Formula	Symmetry	System	Method	Tensile surface stress averaged over directions [N/m]
Tc2Ir	Cmcm	(010) surface	ML-r2SCAN	3.2
lanthanum zinc copper antimonide La3Zn2Cu2Sb4	P-3m1	(10-11) facet	ML-r2SCAN+rVV10	0.6
niobium monofluoride	Cccm	(110) facet	ML-r2SCAN	0.3
Cs8AlO4	I-42m	(100) surface	ML-r2SCAN	0.0
Li6Fe3SiGe2O12	I4/m	(001) surface	ML-r2SCAN+U	0.4
cobalt antimonide Co3Sb5	Cmce	(201) facet	ML-r2SCAN	0.8
PNbO5	C2/c	(100) facet	ML-r2SCAN	0.9
NaAsS	Pnma	(101) facet	ML-r2SCAN	0.1
Y6As5Se	C2/m	(10-1) facet	ML-r2SCAN+rVV10	1.3
In2Ga4Co3Si6	R3m	(01-12) surface	ML-r2SCAN	1.0
AsSc3Se6	P2_1/m	(10-1) facet	ML-r2SCAN	0.4
PbS	Pm-3m	(310) surface	ML-r2SCAN+rVV10	0.1
Ag-Zn-Au compound AgZn3Au9	P2_1/m	(10-1) facet	ML-r2SCAN	2.1
ZnAl2P2S	Pmn2_1	(013) facet	ML-r2SCAN	0.4
barium telluride Ba3Te4	C2/m	(110) facet	ML-r2SCAN	0.3
scandium rhodium silicide ScRh2Si	Cmcm	(001) facet	ML-r2SCAN	1.7